Estimates for ideal, clean interfaces

| Crystal | Method | Work of separation [J/m²] |
|---|---|---|
| titanium(10-10) on V3Sb(110) | estimated r2SCAN+rVV10 | 4.98 |